Properties predicted by machine learning for materials that may not exist (not calculations)

With ML-r2SCAN, we obtain for NbCa3O5(1 -1 0) surface (space group P1) a surface formation energy of 0.96 J m⁻².
Calculations on Sc3MgGeN5(0 1 0) surface (space group Cmc21) with ML-r2SCAN yield a surface formation energy of 1.36 J m⁻².
With ML-r2SCAN, we obtain for ZnK2O2(0 1 0) surface (space group Ibam) a surface formation energy of 0.35 J m⁻².
Calculations on Sn5Cu4MnY2(0 1 0) surface (space group P-1) with ML-r2SCAN yield a surface formation energy of 0.90 J m⁻².